Machine-learning estimates, not calculations

monoclinic zirconia, migration of the arsenic interstitial, q = +1; ML-predicted r²SCAN; migration barrier: 2.72 eV
wurtzite zinc oxide, migration of the chromium interstitial, q = 0; surrogate r²SCAN; migration barrier: 0.93 eV
zinc-blende ZnTe, diffusion of the Mg_{Zn}-V_{Zn} complex, q = -2; ML-estimated HSE; migration barrier: 1.28 eV
Cu2O (space group Pn-3m), Sc on Cu's site next to interstitial H; ML-predicted HSE; pairing energy ((Sc_{Cu}–H_{i})• formed from Sc_{Cu}• + H_{i}×, energy released on pairing): 1.09 eV
c-silicon, cobalt–gold defect pair (Co_{Si}–Au_{Si}); estimated HSE; pairing energy (Fermi level at the conduction band minimum, energy released on pairing): 1.01 eV
wurtzite gallium nitride (space group P63mc, #186), sulfur–fluorine defect pair (S_{N}–F_{N}); estimated HSE; pairing energy (neutral pair from neutral constituents, energy released on pairing): 0.69 eV
α-Al2O3 (space group R-3c), B on Al's site next to interstitial Cl; ML-estimated HSE; pairing energy (neutral pair from neutral constituents, energy released on pairing): 1.26 eV
C (space group Fd-3m), Al on C's site next to Te on C's site; ML-estimated HSE; pairing energy (Fermi level in the middle of the gap, energy released on pairing): 2.43 eV
In2O3 (space group Ia-3), P migration by the vacancy mechanism, bixbyite, on O's site, paired with a vacancy of O, charge +1; ML-estimated r²SCAN; migration barrier: 2.16 eV
baddeleyite-type hafnium oxide, sodium–nitrogen defect pair (Na_{i}–N_{i}); ML-predicted HSE (remark: shallow levels aren't counted); (0/2-) charge transition level above the VBM: 3.47 eV
wurtzite aluminum nitride, migration of the silicon interstitial, q = +2; estimated HSE; migration barrier: 1.14 eV
rutile tin dioxide, potassium–magnesium defect pair (K_{i}–Mg_{Sn}); ML-estimated HSE; pairing energy ((Mg_{Sn}–K_{i})′ formed from Mg_{Sn}′′ + K_{i}•, energy released on pairing): 1.35 eV